Task: estimate the ML-r2SCAN+rVV10 with HSE06 band edges result for an arsenic-on-sulfur substitution (As_S) in ZrS3 (zirconium sulfide) (No. 63) (in the growth that favours it most) (remark: further charges may be stable).
Answer: formation energy with Fermi level in mid gap 1.35 eV

Task: estimate the ML-r2SCAN with HSE06 band edges result for Li on Ca's site in Ca4LaO(BO3)3 (Cm) (in the growth that favours it most) (remark: further charges may be stable).
Answer: formation energy with Fermi level in mid gap -0.17 eV

Q: What does ML-r2SCAN+rVV10 with HSE06 band edges give for a tellurium self-interstitial (Te_i) in ordered MgTe0.25Se0.75 (No. 160) (in the growth that favours it most) (remark: further charges may be stable)?
A: The formation energy with Fermi level in mid gap is 2.19 eV.

Task: estimate the ML-r2SCAN+rVV10 with HSE06 band edges result for a silicon-on-selenium substitution (Si_Se) in CrVSe3 (chromium vanadium selenide) (No. 11) (in the growth that favours it most) (remark: further charges may be stable).
Answer: formation energy with Fermi level in mid gap 2.44 eV

Q: What does ML-r2SCAN with HSE06 band edges give for N on S's site in CuMg2InS4 (I-42m) (in the growth that favours it most) (remark: further charges may be stable)?
A: The formation energy with Fermi level in mid gap is 2.60 eV.

Q: What does ML-r2SCAN with HSE06 band edges give for a barium-on-lanthanum substitution (Ba_La) in La3AlO6 (lanthanum aluminum oxide) (No. 36) (in the growth that favours it most) (remark: further charges may be stable)?
A: The formation energy with Fermi level in mid gap is -0.04 eV.

Q: What does ML-r2SCAN with HSE06 band edges give for a vacancy on the silver sublattice (V_Ag) in wurtzite-stannite Ag2ZnSiS4 (in the growth that favours it most) (remark: further charges may be stable)?
A: The formation energy with Fermi level in mid gap is -0.22 eV.

Q: What does ML-r2SCAN+rVV10 with HSE06 band edges give for a nitrogen-on-sulfur substitution (N_S) in InSiS3 (No. 12) (in the growth that favours it most) (remark: further charges may be stable)?
A: The formation energy with Fermi level in mid gap is 1.91 eV.

Q: What does ML-r2SCAN+rVV10 with HSE06 band edges give for a hydrogen interstitial (H_i) in KCdSb (potassium cadmium antimonide) (No. 129) (in the growth that favours it most) (remark: further charges may be stable)?
A: The formation energy with Fermi level in mid gap is 1.58 eV.

Task: estimate the ML-r2SCAN with HSE06 band edges result for a vacancy on the aluminum sublattice (V_Al) in TlAl3P4 (thallium aluminum phosphide) (No. 215) (in the growth that favours it most) (remark: further charges may be stable).
Answer: formation energy with Fermi level in mid gap 3.18 eV

Q: What does ML-r2SCAN with HSE06 band edges give for a hydrogen interstitial (H_i) in ordered In1.5Ga0.5O3 (No. 206) (in the growth that favours it most) (remark: further charges may be stable)?
A: The formation energy with Fermi level in mid gap is -0.34 eV.

Q: What does an ML model of the study of a defect (r2SCAN, against HSE06's band edges) give for a chlorine interstitial (Cl_i) in ordered Ga0.5Al1.5O3 (No. 148) (remark: further charges may be stable)?
A: The defect's formation energy in mid-gap, under the growth that favours it is 8.67 eV.

Q: What does an ML model of the study of a defect (r2SCAN, against HSE06's band edges, with one trapped carrier's self-interaction removed) give for antisite vanadium on the silver sublattice in Rb2AgVTe4 (rubidium silver vanadium telluride) (No. 82) (remark: further charges may be stable)?
A: The defect's formation energy in mid-gap, under the growth that favours it is 0.68 eV.

Task: estimate the ML model of the study of a defect (r2SCAN+rVV10, against HSE06's band edges) result for S on Cl's site in CsHgCl3 (P32) (remark: further charges may be stable).
Answer: defect's formation energy in mid-gap, under the growth that favours it 1.32 eV

Q: What does ML-r2SCAN with HSE06 band edges give for Al on Ge's site in BaGe(PO4)2 (C2/m) (in the growth that favours it most) (remark: further charges may be stable)?
A: The formation energy with Fermi level in mid gap is -0.68 eV.

Q: What does an ML model of the study of a defect (r2SCAN, against HSE06's band edges) give for a sulfur interstitial (S_i) in half-Heusler TaIrGe (remark: further charges may be stable)?
A: The defect's formation energy in mid-gap, under the growth that favours it is 4.07 eV.

Q: What does an ML model of the study of a defect (r2SCAN, against HSE06's band edges) give for a hydrogen interstitial (H_i) in CaY2O4 (calcium yttrium oxide) (No. 227) (remark: further charges may be stable)?
A: The defect's formation energy in mid-gap, under the growth that favours it is 1.08 eV.

Q: What does ML-r2SCAN+rVV10 with HSE06 band edges give for Cu on Ti's site in TiSi7As8S8 (P1) (in the growth that favours it most) (remark: further charges may be stable)?
A: The formation energy with Fermi level in mid gap is 1.05 eV.

Q: What does ML-r2SCAN with HSE06 band edges give for interstitial H in Ag8GeS6 (Pna21) (in the growth that favours it most) (remark: further charges may be stable)?
A: The formation energy with Fermi level in mid gap is 0.86 eV.

Q: What does ML-r2SCAN+rVV10 with HSE06 band edges give for a gallium interstitial (Ga_i) in CsAgHgTe2 (cesium silver mercury telluride) (No. 12) (in the growth that favours it most) (remark: further charges may be stable)?
A: The formation energy with Fermi level in mid gap is 1.57 eV.

Task: estimate the ML-r2SCAN with HSE06 band edges result for a nitrogen-on-tin substitution (N_Sn) in Ba2Sn intermetallic (No. 62) (in the growth that favours it most) (remark: further charges may be stable).
Answer: formation energy with Fermi level in mid gap 1.13 eV

Q: What does ML-r2SCAN with HSE06 band edges give for Ba on Ga's site in Ba6GaN5 (P63/mcm) (in the growth that favours it most) (remark: further charges may be stable)?
A: The formation energy with Fermi level in mid gap is 2.80 eV.

Task: estimate the ML-r2SCAN+rVV10 with HSE06 band edges result for a gallium self-interstitial (Ga_i) in GaTi4Se4S4 (No. 216) (in the growth that favours it most) (remark: further charges may be stable).
Answer: formation energy with Fermi level in mid gap 0.96 eV

Task: estimate the ML-r2SCAN with HSE06 band edges result for a chromium-on-silicon substitution (Cr_Si) in Si5O(PO4)6 (No. 148) (in the growth that favours it most) (remark: further charges may be stable).
Answer: formation energy with Fermi level in mid gap 0.45 eV